These calculated values have been blurred a little, so none is exact

According to approximate HSE06, the In_Hf-Cu_i complex in monoclinic HfO2 (remark: the host may rearrange around In_Hf–Cu_i(-3); some electrons of In_Hf–Cu_i(-3) may be the host's own; a lower state of In_Hf–Cu_i(-3) may be missing) has a pair binding energy for a Fermi level at the conduction band's bottom of 0.22 eV.